# Estimates from a network trained on simulations for real and hypothetical materials (not calculations)

BiGaCr$_{2}$Se$_{6}$ in P2$_{1}$/m, #11 | ML-r2SCAN (remark: without LO-TO splitting) | highest Γ-point phonon frequency: 302 cm^-1
K2WSe4 in Pnma | ML-r2SCAN+rVV10 | conduction-band effective mass: 1.04 m_e